Estimates, from a fitted model

For each compound: ML-estimated atomic volume [Å³]; ML-estimated modulus of rigidity [GPa]; ML-estimated thermal conductivity [W/(cm K)]
B8.1N0.9H8O = 9.6 6.9 0.029
B3GdNa6O9 (P2_1/c) = 12.1 29.6 0.019
NaTaTe3 = 30 11.6 0.0064
TiAs3MoO11 (R-3c) = 13.8 34.5 0.019
BH6Rb3 = 18.1 7.4 0.012
Au2H9O3PtS5 = 13.8 8.5 0.015
LaNbCd2O6 (P21/c) = 13.5 55 0.016
RbBiSb2S6 = 26 13.6 0.0062